ML-DFT (r2SCAN) gives the (213̄4) face of rhombohedral Sr₃MoO₆ (No. 148) (from the bulk band edges) a valence band maximum below the vacuum level of 4.90 eV.
ML-hybrid DFT (HSE06) predicts that the (011) face of triclinic RbBaTaNbS₆F (No. 2) (from the bulk band edges) has a valence band maximum below the vacuum level of 6.12 eV.